Properties predicted by machine learning for possibly hypothetical materials (not first-principles results)

formula	space group	functional	result
Pb2AsIClF5(110) surface	Pmn2_1	ML-r2SCAN+rVV10	surface energy γ 0.28 J/m^2
Pb6(BAs4O16)(AsO4)	P-4	ML-DFT (r2SCAN)	r2SCAN high-frequency relative permittivity 3.96
CrGa8P2AuSe4	P6_3/mmc	ML-DFT (r2SCAN)	plasma frequency 2.16 eV
La2MnNiN	P4/mmm	ML-DFT (r2SCAN)	formation energy from the elements -0.65 eV atom⁻¹